Ca15Gd5Al16 (C2/m) / ML-r²SCAN / interband ε2 (0.5 eV): 56
La2MgPt3Ga4 (P-4m2) / ML-r²SCAN / interband ε2 (0.5 eV): 78
Ni8AsTe2 (C2/m) / ML-r²SCAN / interband ε2 (0.5 eV): 72
BiCrNiRh (Pmmm) / ML-r²SCAN / interband ε2 (0.5 eV): 47
MgZrPd4 (C2/m) / ML-r²SCAN / interband ε2 (0.5 eV): 54
Y3Sc5InTe11 (C2/m) / ML-r²SCAN / interband ε2 (0.5 eV): 4.27
Ag6InSe (P4/mmm) / ML-r²SCAN / interband ε2 (0.5 eV): 53
ScRh2In (I4/mmm) / ML-r²SCAN / interband ε2 (0.5 eV): 36.5
Ta3Be4Se (Pm-3m) / ML-r²SCAN / interband ε2 (0.5 eV): 40.9
Y2MgGe2 (P4/mbm) / ML-r²SCAN / interband ε2 (0.5 eV): 16.6
Ti3NbC4 (R-3m) / ML-r²SCAN / interband ε2 (0.5 eV): 22.4
La3Mn4Ga4Ge8 (I41/amd) / ML-r²SCAN / interband ε2 (0.5 eV): 62
V6WRh (Cmmm) / ML-r²SCAN / interband ε2 (0.5 eV): 106
Ba3Si2Ga4 (C2/m) / ML-r²SCAN / interband ε2 (0.5 eV): 15.6
LaGa2Rh2 (I4/mmm) / ML-r²SCAN / interband ε2 (0.5 eV): 39.4
YSc2Ag4Rh15Au4 (R-3m) / ML-r²SCAN / interband ε2 (0.5 eV): 130